# Learned estimates of DFT results for materials that may not exist (not calculations)

Th$_{35}$Os$_{14}$W$_2$Au$_{15}$ [P6$_3$/m, #176]
functional: ML-HSE06
estimated band gap: 0.00 eV

Cs2Sc2Ti3O10 [C2/c]
functional: ML-HSE06
electronic permittivity: 3.83

Sc$_3$ZrAl$_8$ [R3m, #160]
functional: ML-PBEsol
shear modulus: 83 GPa

YPO$_4$(100) with a Zr(0001) overlayer
functional: ML-r2SCAN+rVV10
remark: this method failed a lab check
work of separation: 1.33 J/m²

AgGa$_{15}$As$_{15}$I [Cm, #8]
functional: ML-r2SCANh
estimated band gap: 1.00 eV

tungsten (W) [Im-3m, #229], dilute limit of Ca doping
functional: ML-r²SCAN
heat of solution from its element: 3.91 eV

RuAl(110) on Li2SiO3(100) (lithium metasilicate structure)
functional: ML-r2SCAN+rVV10 with HSE06 band edges
electron barrier: 3.16 eV

Li$_9$Ag$_3$BiNb$_3$O$_{16}$ [R3m, #160], (11-20) face
functional: ML-r²SCAN
ionization energy: 4.82 eV

MgHf$_2$Os [Fm-3m, #225]
functional: ML-r²SCAN
estimated band gap: 0.00 eV

Rb$_3$Lu$_2$AlIn$_2$Se$_7$ [P2, #3]
functional: ML-r2SCAN+rVV10
remark: without LO-TO splitting
highest zone-center phonon: 334 cm⁻¹

Pd [Fm-3m], dilute Ag solute
functional: ML-r²SCAN
heat of solution from its element: -0.01 eV

C$_4$H$_4$CdCl$_2$N$_6$ [C2/c, #15]
functional: ML-DD-r2SCANH with spin-orbit coupling
estimated band gap: 6.73 eV